{"formula": "rhombohedral Ba2AgP", "sg": "R-3m", "xc": "ML-HSE06 with spin-orbit coupling where it matters, averaged at 300 K, over all directions", "mean hole mass in HSE06 [mₑ]": 1.93}
{"formula": "triclinic C8H10Cu2I3NO2", "sg": "P-1", "xc": "ML-r²SCAN+rVV10", "hole mass [m_e]": 5.0}